Output of a DFT surrogate.

K3Li5In2Pb5O14 in P-1 by ML-HSE06 → predicted direct band gap with SOC 2.7 eV
YRh2Zn4Ge in P4/nmm by ML-r²SCAN → D(E_F) 0.41 per eV per atom
Na3Mg2BiO6 (sodium magnesium bismuth oxide) in P4/m by ML-r²SCAN with spin–orbit coupling → conduction-band spin splitting 0 meV
Fm-3m BaF2 (110) on P-3m1 SrMg2As2 (10-11) by ML-r²SCAN+rVV10 → shortest interfacial contact distance 2.0 Å
GaMoPO9 in Aem2 by ML-r²SCAN+U+rVV10 and HSE06 → largest effective transverse piezoelectric coefficient of a clamped film 0.5 C m⁻²
YAgTeS in R-3m by ML-r²SCAN → modulus of hydrostatic compression 62 GPa
Cu2Al4Ge5O18 in Cccm, at 300 K by ML-r²SCAN+U → anharmonic phonon line width in % of frequency (heat-capacity-weighted average) 1.5
Rb4Tl3BTe2S6 in P-1 by ML-r²SCAN+rVV10 shifted to the HSE06 gap → birefringence at 589 nm 0.7
Tl4Ni7(AsO4)6 in Cm by ML-r²SCAN+U shifted to the HSE06 gap → direct absorption coefficient at 589 nm 0 per μm
CeTe3 (cerium telluride) in Cmcm by ML-r²SCAN+rVV10 (remark: probably metallic, and in good metals electrons carry most of the heat) → minimum lattice thermal conductivity 0.38 W/mK
VW3(PSe4)6 in P1 by ML-r²SCAN+U → normalized volume derivative of the magnetic moment, (V/M)(dM/dV) 0.3
Ca3Mo2O7 in Cc by ML-r²SCAN+U and HSE06 → maximum thickness-mode electromechanical coupling coefficient k_t² 0.6 %
La2In7Si (lanthanum indium silicide) in P-4m2 by ML-r²SCAN → localised surface plasmon Q factor (−ε_1/ε_2) for 633 nm light 0.2
V2WMn3 in P4/mmm by ML-r²SCAN → P(E_F) 26 %
CaZnTe2 (calcium zinc telluride) in P-4m2 by ML-r²SCAN → electronic contribution to the polarizability 20 Å³ per formula unit
La2PtAl6Ge4 (lanthanum platinum aluminum germanide) in R-3m by ML-r²SCAN → D(E_F) 0.24 per eV per atom